bilayer CrSTe3
functional: ML-r²SCAN+rVV10
remark: this method failed a lab check
work of separation: 0.346 J/m²

bilayer CrOBr
functional: ML-r²SCAN+rVV10
remark: this method failed a lab check
work of separation: 0.251 J/m²

bilayer FeSe2
functional: ML-r²SCAN+rVV10
remark: this method failed a lab check
work of separation: 0.422 J/m²

bilayer CuInP2Te6
functional: ML-r²SCAN+rVV10
remark: this method failed a lab check
work of separation: 0.296 J/m²

bilayer Mn(OH)2
functional: ML-r²SCAN+rVV10
remark: this method failed a lab check
work of separation: 0.568 J/m²

bilayer TaFeTe4
functional: ML-r²SCAN+rVV10
remark: this method failed a lab check
work of separation: 0.360 J/m²

bilayer InCl3
functional: ML-r²SCAN+rVV10
remark: this method failed a lab check
work of separation: 0.170 J/m²

bilayer Ta2CSe2
functional: ML-r²SCAN+rVV10
remark: this method failed a lab check
work of separation: 0.382 J/m²